crystal  space group  functional  result
TlScHBP₂O₉  P-1, No. 2  ML-r²SCAN  electronic permittivity by r2SCAN 3.00
SbN₂F₃  P2₁/m, No. 11  ML-r2SCAN and r2SCAN+rVV10  electronic permittivity 2.22